Surrogate-model predictions

Cr2AlC(0001) [P63/mmc] grown on Al2O3(0001) [R-3c] was studied in ML-predicted r2SCAN+rVV10 (remark: this method failed a lab check: work of separation), where its work of separation equals 2.34 J m-2.

Within ML-predicted r2SCAN+rVV10, P63/mmc TaS2(0001) on P63/mmc C(0001) is found to have a work of separation of 0.39 J m-2.

Within ML-predicted r2SCAN+rVV10, K(110) on Sr-ended SrHfO3(101) (orthorhombic perovskite structure) (remark: this method failed a lab check: a work of adhesion's change between two substrates) is found to have a work of separation of 0.33 J m-2.

Within ML-predicted r2SCAN+rVV10, Immm Li2PdO2(011) on P-1 Bi4O7(010) is found to have a work of separation of 1.01 J m-2.